Learned estimates of DFT results for possibly hypothetical materials (not first-principles results)

We ran ML-r²SCAN shifted to the HSE06 gap on GaBN2 [R-3m] and found that its estimated absorption onset energy minus bandgap is 1.05 eV.

When monoclinic K8SrCa3Ti4Se16 [No. 4] is calculated with ML-r²SCAN+rVV10 shifted to the HSE06 gap, the estimated absorption onset energy minus bandgap is 0.08 eV.

We ran ML-r²SCAN+U shifted to the HSE06 gap on monoclinic MoV(AsO4)2 [No. 12] and found that its estimated absorption onset energy minus bandgap is 0.20 eV.

We ran ML-r²SCAN+rVV10 shifted to the HSE06 gap on orthorhombic K2La6N5Cl6F13 [No. 72] and found that its estimated absorption onset energy minus bandgap is 0.23 eV.

We ran ML-r²SCAN shifted to the HSE06 gap on tetragonal LaScO3 [No. 140] and found that its estimated absorption onset energy minus bandgap is 0.44 eV.

We ran ML-r²SCAN shifted to the HSE06 gap + spin-orbit coupling on orthorhombic Ba2GdScO5 [No. 36] and found that its estimated absorption onset energy minus bandgap is 0.34 eV.

We ran ML-r²SCAN shifted to the HSE06 gap on orthorhombic La3InS6 [No. 18] and found that its estimated absorption onset energy minus bandgap is 0.54 eV.

We ran ML-r²SCAN+rVV10 shifted to the HSE06 gap on GeIBr3 [C2/m] and found that its estimated absorption onset energy minus bandgap is 0.21 eV.

We ran ML-r²SCAN shifted to the HSE06 gap on monoclinic PbSbF5 [No. 15] and found that its estimated absorption onset energy minus bandgap is 0.15 eV.

When orthorhombic Sr2SiO3(OH)2 [No. 61] is calculated with ML-r²SCAN shifted to the HSE06 gap, the estimated absorption onset energy minus bandgap is 0.39 eV.

When triclinic C18H12N6NiS4 [No. 2] is calculated with ML-r²SCAN+rVV10 shifted to the HSE06 gap, the estimated absorption onset energy minus bandgap is 0.07 eV.

When monoclinic RbNaWO4 [No. 11] is calculated with ML-r²SCAN+rVV10 shifted to the HSE06 gap, the estimated absorption onset energy minus bandgap is 0.37 eV.

We ran ML-r²SCAN shifted to the HSE06 gap on orthorhombic TiO(SO4) [No. 62] and found that its estimated absorption onset energy minus bandgap is 0.11 eV.

We ran ML-r²SCAN shifted to the HSE06 gap on tetragonal SrRu2O4 [No. 80] and found that its estimated absorption onset energy minus bandgap is 0.07 eV.

When orthorhombic SrLa2HfN4 [No. 42] is calculated with ML-r²SCAN shifted to the HSE06 gap, the estimated absorption onset energy minus bandgap is 0.30 eV.

When triclinic C12H11Cl2N5O2 [No. 2] is calculated with ML-r²SCAN+rVV10 shifted to the HSE06 gap, the estimated absorption onset energy minus bandgap is 0.06 eV.

When orthorhombic Cu2WTe4 [No. 50] is calculated with ML-r²SCAN shifted to the HSE06 gap + spin-orbit coupling, the estimated absorption onset energy minus bandgap is 0.30 eV.

We ran ML-r²SCAN shifted to the HSE06 gap on orthorhombic BaLaCuSeS2 [No. 41] and found that its estimated absorption onset energy minus bandgap is 0.53 eV.

We ran ML-r²SCAN+rVV10 shifted to the HSE06 gap on monoclinic Sn2MoO7 [No. 4] and found that its estimated absorption onset energy minus bandgap is 0.31 eV.

We ran ML-r²SCAN shifted to the HSE06 gap on monoclinic LuCuB5O10 [No. 6] and found that its estimated absorption onset energy minus bandgap is 0.12 eV.

We ran ML-r²SCAN+rVV10 shifted to the HSE06 gap on ZnSnSiO5 [Pnna] and found that its estimated absorption onset energy minus bandgap is 0.65 eV.

When monoclinic C15H13FP2O [No. 5] is calculated with ML-r²SCAN+rVV10 shifted to the HSE06 gap, the estimated absorption onset energy minus bandgap is 0.06 eV.

We ran ML-r²SCAN+rVV10 shifted to the HSE06 gap on monoclinic C8H22I6N2Pb [No. 14] and found that its estimated absorption onset energy minus bandgap is 0.03 eV.

We ran ML-r²SCAN+rVV10 shifted to the HSE06 gap on B10H9Cl4N3Zn [P21/m] and found that its estimated absorption onset energy minus bandgap is 0.18 eV.